Within ML-r2SCAN meta-GGA, the (11-20) surface of W4ON3 (P-6m2) is found to have a γ_surf of 2.36 J m⁻².